At the ML-r2SCAN+rVV10 level, single-layer GaSe on a W (100) electrode shows an unrelaxed W_sep of 4.58 J m-2.
At the ML model of a dielectric-dependent hybrid + SOC level, the PbTiO₃/SrSn₀.₂₅Hf₀.₇₅O₃ interface, strained to PbTiO₃ (001) (remark: this method failed a lab check) shows an electron barrier from PbTiO₃ into SrHf₀.₇₅Sn₀.₂₅O₃ of 2.78 eV.
According to ML-DFT-r2SCAN, Ce₂SiS₅ in #14 has an electronic part of the relative permittivity at the r²SCAN level of 6.20.
At the ML-r2SCAN+rVV10 level, Fd-3m MgAl₂O₄ (110) on P2₁2₁2₁ Ag₂GeO₃ (010) (remark: this method failed a lab check) shows an interfacial work of separation of 1.82 J m-2.
At the ML-DFT-r2SCAN level, AlCuV₄C₂ in #187 shows an estimated energy gap of 0.00 eV.
At the ML-DFT-r2SCAN level, RuPdY in #187 shows a plasma frequency of 3.90 eV.
At the ML-HSE06 + SOC level, the Cd₀.₅₆₂₅Zn₀.₄₃₇₅Se/Mg₀.₆₈₇₅Cd₀.₃₁₂₅Se interface, strained to Zn₀.₆₂₅Cd₀.₃₇₅Se (001) (remark: this method failed a lab check) shows an electron barrier from Zn₀.₄₃₇₅Cd₀.₅₆₂₅Se into Cd₀.₃₁₂₅Mg₀.₆₈₇₅Se of 0.51 eV.
According to ML-r2SCAN with HSE06 band edges, ZrH on c-BN(110) (remark: this method failed a lab check) has a barrier height Φ_Bn of 3.24 eV.
At the ML-HSE06 + SOC level, the Ga₀.₀₆₂₅In₀.₉₃₇₅As/AlSb₀.₅As₀.₅ interface, strained to InP (001) (remark: this method failed a lab check) shows a hole barrier from In₀.₉₃₇₅Ga₀.₀₆₂₅As into AlAs₀.₅Sb₀.₅ of 0.16 eV.
According to ML-DFT-r2SCAN, the (0001) surface of EuMn2P2 in P-3m1 has an electron work function of 2.89 eV.
At the ML-DFT-r2SCAN level, the PtCo₂Zr₅ (211) surface in #140 shows a surface formation energy of 1.81 J m-2.
According to ML-DFT-HSE06, MnBaGe₆Br₁₂ in #2 has an estimated energy gap of 2.82 eV.
At the ML-DFT-r2SCAN level, AlSnP14 in Pnma shows an incompressibility of 27.0 GPa.
At the ML-DFT-r2SCAN level, the Sn₂FeCuPd₂Hf₃ (01-11) surface in #156 shows a surface formation energy of 1.82 J m-2.
According to ML-r2SCAN+rVV10 with HSE06 band edges, P63/mmc GaS(0001) on P-4m2 AlInP2(100) [zincblende (110)] has a hole barrier from GaS into AlInP₂ of -0.38 eV.
According to ML-DFT-r2SCAN, LiRu7Rh4 in P-6m2 has a plasma frequency of 5.55 eV.
According to ML-r2SCAN with HSE06's shift, amorphous 54.5Nb₂O₅-16.4Ta₂O₅-10.9La₂O₃-18.2SiO₂ (mol%) (remark: a learned potential made the glass; this method failed a lab check) has an estimated optical band gap (Tauc) of 4.33 eV.
At the ML-DFT-r2SCAN level, the GaTi₄B₆ (012) surface in #47 shows an electron work function of 4.27 eV.
According to ML-r2SCAN+rVV10, MnBi₆Se₁₀ in #166 has an estimated energy gap of 0.71 eV.
At the ML-r2SCAN with HSE06 band edges level, Cl on O's site in BaGa2Si2O8 in C2/c (in the growth that favours it most) (remark: further charges may be stable) shows a defect formation energy at mid-gap of 1.14 eV.
According to ML-r2SCAN+rVV10, P2₁/m HfSe₃ (001) on P6₃/mmc WSe₂ (0001) (remark: this method failed a lab check) has an interfacial work of separation of 0.30 J m-2.
According to ML-DFT-r2SCAN, the TaTiN₃ (130) surface in #63 (from the bulk band edges) has an ionization potential (IP) of 4.60 eV.
According to ML-r2SCAN+rVV10 with HSE06 band edges, the Cmc2₁ Ag₂GeS₃ (110)/P6₃mc CdSe (11-20) heterojunction has a hole barrier from Ag₂GeS₃ into CdSe of 0.19 eV.
According to ML-r2SCAN+rVV10 with HSE06 band edges, Fm-3m Pd(110) on F-43m BeSe(110) (remark: this method failed a lab check) has a barrier height Φ_Bn of 1.91 eV.
According to ML-DFT-HSE06, Bi₃Li₂KSe₆ in #15 has an estimated energy gap of 1.69 eV.
At the ML-r2SCAN+D3 level, amorphous As₄₆Ga₁₀Te₄₄ (remark: a learned potential made the glass) shows a ΔE_f of 0.03 eV/atom.
According to ML-DFT-r2SCAN, YIn3 on ZnSe(001) has a specific interfacial energy of -0.48 J m-2.
According to ML-DFT-r2SCAN, NbAlMgO₅ in #15 has an electron effective mass m* of 1.43 m₀.
According to ML-DFT-r2SCAN, amorphous Ge₁₈Sn₁₆S₂₂Te₄₄ (remark: a learned potential made the glass) has a static k value of 28.2.
According to ML-DFT-r2SCAN, the ScY₃S₆ (221) surface in #36 has a surface formation energy of 0.67 J m-2.
According to ML-r2SCAN+rVV10, C₂H₂NiN₃ in #2 has an effective hole mass of 5.2 m₀.
According to ML-r2SCAN+U, the Be₂VP₂O₈ (2-1-11) surface in #147 has an ionization potential (IP) of 4.93 eV.